Compound & Space group & System & Method & Remark & Result \\
\hline
Ca2ZnF6 & No. 136 & - & ML-r2SCAN+U & - & ∂E_g/∂p 23 meV/GPa \\
TiHf3Si4Te4 & P4mm & - & ML-DFT-PBEsol & - & magnetization M 0.000 μ_B/atom \\
Mg5SiAs2 & No. 71 & - & ML-DFT-r2SCAN & - & reflectance at 650 nm 41.9 % \\
Fr7CsAs8Se8O48 & No. 88 & at 300 kelvin & ML-DFT-r2SCAN & - & four-phonon scattering as a percentage of all scattering of heat-carrying phonons 17.2 \\
C11H16N2O2SiW & No. 2 & - & ML-r2SCAN+rVV10 & - & Poisson coefficient 0.295 \\
Pb5Ti6SnO18 & No. 25 & - & ML-r2SCAN+rVV10 & - & m_h* (DOS) 1.62 m0 \\
La5Sn2Sb & No. 140 & - & ML-DFT-r2SCAN & - & Drude plasma energy (maximum over directions) 1.89 eV \\
LaMg2CoGa & No. 12 & - & ML-DFT-r2SCAN & - & volume per atom 21.3 Å³/atom \\
BaIrGa3 & P-1 & - & ML-DFT-r2SCAN & - & solar energy absorption of an opaque layer 50.1 % \\
InAlAs (56.25% In)/GaAsP (87.5% P) heterojunction on a (001) InP substrate & - & - & ML-HSE06+SOC & - & estimated band gap E_g of GaAs0.125P0.875 0.79 eV \\
Ca2Ag4Bi & No. 11 & - & ML-DFT-r2SCAN & - & volume per atom 23.8 Å³/atom \\
La3Os2Cu4 & No. 12 & - & ML-DFT-r2SCAN & - & C13 64 GPa \\
Na6H5F & No. 12 & - & ML-DFT-r2SCAN & - & energy offset of the second conduction band from the first 1.03 eV \\
Cu2ZnSiTeS3 & Cm & Ga on Si's site, in the growth that favours it most & ML-r2SCAN with HSE06 band edges & further charges may be stable & E_form at the VBM (q = -1) 0.90 eV \\
Cu2Zr3Nb2O12 & P-1 & - & ML-DFT-HSE06 & - & estimated lowest direct bandgap 2.55 eV \\
Ti6GeBi2 & P-62m & - & ML-DFT-r2SCAN & - & imaginary part of the dielectric constant due to interband transitions at 3 eV 15.4 \\
K2CuScF7 & No. 81 & at 300 kelvin & ML-DFT-r2SCAN & - & phonon thermal conductivity parallel to c 1.09 W m-1 K-1 \\
Mn2FeRu3 & No. 123 & - & ML-DFT-r2SCAN & - & C11 348 GPa \\
orthorhombic lutetium tungstate & - & - & ML-r2SCAN shifted to the HSE06 gap & - & estimated E_onset − E_g 0.085 eV \\
K2La2ZrS6 & No. 12 & - & ML-r2SCAN+rVV10 shifted to the HSE06 gap & - & photon energy at which the direct absorption coefficient reaches 1 μm⁻¹ 3.40 eV \\
BaSr2Ti3O9 & No. 119 & - & ML-DFT-r2SCAN & - & binding energy of the electron polaron 174 meV \\
NaLaErAlSi2B & No. 38 & - & ML-DFT-r2SCAN & - & ratio of absorption cross-section to particle volume for a small sphere suspended in water at wavelengths of 700 to 1350 nm 5.77 μm²/μm³ \\
MnHfPbO6 & P42nm & - & ML-r2SCAN+U and HSE06 & - & abs(d_h) 0.53 pC/N \\
Cu4CoS4 & I-42m & - & ML-DFT-r2SCAN & - & density 4.95 g/cm^3 \\